These calculated values have been blurred a little, so none is exact

## zinc-blende GaP (space group F-43m), Si on Ga's site next to a vacancy of Ga
approximate DFT-HSE06 results
remark: Si_Ga–v_Ga can rearrange into a lower defect
charge-state transition level (−/2−) referenced to the VBM: 0.5 eV

## 4H-carborundum, Al–B defect pair (Al_{Si}–B_{C})
approximate DFT-HSE06 results
charge-state transition level (4+/0) referenced to the VBM: 0.23 eV